Surrogate-model predictions

formula, symmetry, system, theory, migration barrier [eV]
BN, P63/mmc, "Bi migration by the interstitial mechanism, hexagonal, charge +1", ML-HSE, 0.36
TiC, Fm-3m, "Ag migration by the vacancy mechanism, rock-salt, on C's site, paired with a vacancy of C", ML-estimated r²SCAN, 5.07
monoclinic hafnium dioxide, -, "Feᵢ migration, charge state +2", estimated r²SCAN, 3.51
ZnTe (zinc telluride), -, "migration of the Be(Zn)–V(Zn) pair, charge state -2", ML-predicted HSE, 1.51
Sc2O3, Ia-3, "Se migration by the vacancy mechanism, bixbyite, on O's site, paired with a vacancy of O, charge -2", surrogate r²SCAN, 3.46
zinc-blende boron monoarsenide, -, "Auᵢ migration, charge state +1", estimated r²SCAN, 1.08
corundum aluminium oxide, -, "Asᵢ migration, charge state 0", ML-HSE, 1.57
anatase titanium(IV) oxide, -, "Niᵢ migration, charge state +4", surrogate r²SCAN, 1.34
rutile tin(IV) oxide, -, "Feᵢ migration, charge state +4", estimated r²SCAN, 1.18
bixbyite yttrium(III) oxide, -, "Ptᵢ migration, charge state +1", ML-estimated r²SCAN, 1.23
4H-carborundum, -, "vacancy-mediated vanadium diffusion on the silicon sublattice, charge state +1", ML-estimated r²SCAN, 5.52
α-quartz germanium oxide, -, "Wᵢ migration, charge state 0", surrogate HSE, 1.61
monoclinic zirconium oxide, -, "Moᵢ migration, charge state +4", estimated HSE, 2.31
Ir, Fm-3m, "S migration by the vacancy mechanism, fcc, on Ir's site, paired with a vacancy of Ir", ML-predicted r²SCAN, 1.67
LiTaO3, R3c, "vanadium migration by the interstitial mechanism, rhombohedral, charge +5", estimated r²SCAN, 3.1
tetragonal strontium titanium oxide, -, "Moᵢ migration, charge state +2", ML-estimated HSE, 1.74
rhombohedral lanthanum aluminum oxide, -, "Feᵢ migration, charge state +3", ML-estimated HSE, 1.97
β-gallia, -, "Nᵢ migration, charge state -1", ML-predicted r²SCAN, 1.33
GaN (gallium mononitride), -, "Agᵢ migration, charge state +1", ML-predicted r²SCAN, 0.75
GaP (gallium monophosphide), -, "Nᵢ migration, charge state 0", ML-predicted r²SCAN, 1.36
Si (elemental silicon), -, "migration of the Pt(Si)–V(Si) pair, charge state 0", surrogate r²SCAN, 1.4
hexagonal lanthanum(III) oxide, -, "Yᵢ migration, charge state +1", ML-estimated HSE, 1.13
wurtzite beryllium monoxide, -, "Sᵢ migration, charge state 0", ML-HSE, 1.54
α-quartz silicon(IV) oxide, -, "Sbᵢ migration, charge state 0", ML-HSE, 0.65